These calculated values have been blurred a little, so none is exact.

Applied to an O–C defect pair (Oᵢ–C_{Si}) in quartz (SiO₂) (P3₂21, #154) (remark: C_Si–O_i(-2) is lower with its parts further apart), approximate r2SCAN meta-GGA gives the ε(0/2-) − Ev as 3.73 eV.
In approximate r2SCAN meta-GGA, the 3D migration energy barrier Em associated with V_{Si}-mediated P_{Si} diffusion in fluorite-type CoSi₂ (Fm-3m, #225) is 2.90 eV.
The approximate HSE06 + SOC value of the barrier height for holes going from AlAs₀.₄₃₇₅P₀.₅₆₂₅ to Al₀.₄₃₇₅Ga₀.₅₆₂₅As for AlAs0.4375P0.5625/Al0.4375Ga0.5625As on GaAs0.8125P0.1875(001) is -0.49 eV.
According to approximate HSE06 hybrid DFT, the binding energy Eb (O_{As}× + V_{As}′ → (O_{As}–V_{As})′, positive = bound) for a vacancy–O defect pair (V_{As}–O_{As}) in cubic AlAs (remark: the host may rearrange around O_As–v_As(-1); O_As–v_As can rearrange into a lower defect) equals 0.88 eV.
Turning to a vacancy–Mg defect pair (V_{P}–Mg_{Ga}) in cubic GaP (remark: v_P can rearrange into a lower defect), the approximate HSE06 hybrid DFT binding energy Eb (neutral pair from neutral constituents, positive = bound) amounts to about 2.79 eV.
Going by approximate r2SCAN (VASP, relaxed), the shift in the Schottky barrier for electrons for the S-on-Si substitution with 3 Ti, 2 Ge and 1 Si neighbours at the a-Ti₀.₅₀(Si,Ge)0.50-on-Si₀.₅Ge₀.₅ contact (layer 1, site 1, sample 6) should be -0.2 eV.
Within the approximate r2SCAN meta-GGA approximation, the upper limit of the migration energy for three-dimensional diffusion for Arᵢ migration in monoclinic ZrO₂ (P2₁/c, #14, neutral charge state) takes the value about 2.1 eV.
In approximate r2SCAN meta-GGA, the lowest calculated energy vs. the NN pair (charge -3, separation 4.94 Å) associated with a N–Mg defect pair (N_{O}–Mg_{Zr}) in monoclinic ZrO₂ (P2₁/c, #14) is about -0.5 eV.
The approximate r2SCAN+rVV10 with HSE06 band edges functional places the barrier height for holes going from SnSb₂Te₄ to PtSe₂ for a bilayer with PtSe₂ on top of SnSb₂Te₄ (remark: this method failed a lab check: barrier for holes) at 0.4 eV.
Result for Bi in place of Ge or Si at the interface of Si0.5Ge0.5 on Si(001) (0.84×10¹⁴ per cm²) (remark: the alloy is an ordered stand-in), approximate r2SCAN meta-GGA level, dopant segregation energy (interface minus Si bulk): 0.11 eV.
With exchange and correlation described by approximate HSE06 hybrid DFT, the metastable Ec − ε(2-/3-) for Al on Hf's site next to Sr on Hf's site in monoclinic HfO2 (P21/c) is about 3.3 eV.
